Estimates from a network trained on simulations (not simulated directly):

[ML-r²SCAN+SOC] Ba3GeTe4 [Pnma]: spin-splitting coefficient α_VB = 0.0000 eV Å
[ML-DFT (r2SCAN)] Au2Ag5Pd5 [C2/m]: fraction of incident sunlight absorbed by an opaque specimen = 35.3 %
[ML-r²SCAN+U shifted to the HSE06 gap] HfCeF7 [P21]: α_direct at λ = 589 nm = 0.0 per μm
[ML-DFT (r2SCAN)] YP3O9 [P21/c]: effective LO phonon energy ħω_LO = 70.0 meV